Machine-learning estimates for known or invented materials (not calculations)

## MgCu₂/Ge(100) interface
ML-r2SCAN results
interfacial energy γ: 0.6 J m-2

## ScAl₃/InGaAs₂(110) interface
ML-r2SCAN results
interfacial energy γ: 0.5 J m-2

## Mo2N on GaAs(110)
ML-r2SCAN results
interfacial energy γ: 1.3 J m-2

## YSe/InGaAs₂(001) interface
ML-r2SCAN results
interfacial energy γ: -0.2 J m-2

## VPd₃/Si(110) interface
ML-r2SCAN results
interfacial energy γ: -0.9 J m-2

## Nb₆C₅/3C-SiC(110) interface
ML-r2SCAN results
interfacial energy γ: 2.6 J m-2

## Sc5Sn3 on Ga2AsP(110)
ML-r2SCAN results
interfacial energy γ: -0.7 J m-2

## Mg/AlSb(001) interface
ML-r2SCAN results
interfacial energy γ: 0.2 J m-2

## TiAl₃/InGaP₂(001) interface
ML-r2SCAN results
interfacial energy γ: 0.6 J m-2

## NbB₂/AlGaN₂(0001) interface
ML-r2SCAN results
interfacial energy γ: 0.3 J m-2

## TaC/InGaP₂(001) interface
ML-r2SCAN results
interfacial energy γ: 0.9 J m-2

## TiS on H-terminated diamond(110)
ML-r2SCAN results
interfacial energy γ: 0.2 J m-2

## PdSb₂/Ge(111) interface
ML-r2SCAN results
interfacial energy γ: 0.7 J m-2

## Ta₂Si/c-BN(110) interface
ML-r2SCAN results
interfacial energy γ: 4.0 J m-2

## TiPt8 on InGaAs2(110)
ML-r2SCAN results
interfacial energy γ: 0.3 J m-2

## WIr/Ga₂AsP(001) interface
ML-r2SCAN results
interfacial energy γ: 1.2 J m-2

## TiPt₃/Si(100) interface, with interfacial Ca
ML-r2SCAN results
interfacial energy γ: -0.2 J m-2

## Pd/Si(100) interface, with interfacial Pt
ML-r2SCAN results
interfacial energy γ: -3.7 J m-2

## Pd5B2 on GaP(110)
ML-r2SCAN results
interfacial energy γ: 0.6 J m-2

## Pt₂Ga₃/CdZnTe₂(110) interface
ML-r2SCAN results
interfacial energy γ: 0.8 J m-2

## HfGe₂/AlGaAs₂(001) interface
ML-r2SCAN results
interfacial energy γ: 0.2 J m-2

## Zr3In on ZnS(001)
ML-r2SCAN results
interfacial energy γ: -0.7 J m-2

## Pd₅B₂/AlGaSb₂(110) interface
ML-r2SCAN results
interfacial energy γ: 0.0 J m-2

## TaPt₃/AlN(101̄0) interface
ML-r2SCAN results
interfacial energy γ: 2.3 J m-2